Estimates, from a fitted model

# ML-estimated lattice constant a [ångströms]; ML-estimated incompressibility [GPa]; ML-estimated volume per atom [Å³]; ML-estimated heat of formation [eV/atom]; ML-estimated thermal conductivity [W m⁻¹ K⁻¹]
FeNa₆O₄ (P4₂/nmc, tetragonal): 7.04, 53, 14.54, -1.6, 3.2
CeSiPt2 (P6222): 5.057, 133, 19.13, -1.1, 9
Li₀.₉Mn₀.₀₅Ta₀.₇₅Nb₀.₂₅O₃ (R3c, rhombohedral): 5.461, 136, 10.71, -2.9, 3.1
AuC6ClO10 (P41): 10.64, 15.3, 13.67, -0.9, 1.9